Learned estimates of DFT results for materials that may not exist (not first-principles results)

Formula, Space group, Functional, Colour CIELAB (L*)
As2 Ca2 Fe5 In1, P4/mbm, ML-r2SCAN meta-GGA, 75.3
Sc2Ru3Ge5, Ibam, ML-r2SCAN meta-GGA, 74.3
Co4Cu3Ge, Pmm2, ML-r2SCAN meta-GGA, 81.9
Zr6CrAs5Pd, R-3m, ML-r2SCAN meta-GGA, 73.1
Hf2 Mn3 Pt2, R-3m, ML-r2SCAN meta-GGA, 75.7
Y2Mn2C3, C2/m, ML-r2SCAN meta-GGA, 73.1
Au2 Ba1 In1, Pmmn, ML-r2SCAN meta-GGA, 80.5
Ga4 Nb1 V2, I4/mmm, ML-r2SCAN meta-GGA, 76.5
SrLa2YGa6Ir5, Cmcm, ML-r2SCAN meta-GGA, 75.9
Y3ScO, I4/mmm, ML-r2SCAN meta-GGA, 75.0
Nb2 Ta2 Ti1, P2/m, ML-r2SCAN meta-GGA, 74.2
Pt1 Sc1 Zn2, Fm-3m, ML-r2SCAN meta-GGA, 75.5